Task: estimate the ML-HSE06 hybrid DFT result for Fe_Ge in barium tetragermanate (P321, No. 150) (remark: further charges may be stable).
Answer: transition level above valence band (+1/0) 1.3 eV